Compound  Space group  Theory  Birefringence at a wavelength of 589 nm
ZnSb2F12  P-1  ML-r2SCAN+rVV10 shifted to the HSE06 gap  0.0071
Na2SrP4O12  P4/nbm  ML-r2SCAN shifted to the HSE06 gap  0.0142